Q: What does ML-r2SCAN+rVV10 give for CsTbS2 (R-3m) (remark: without LO-TO splitting)?
A: The top optical phonon is 275 cm-1.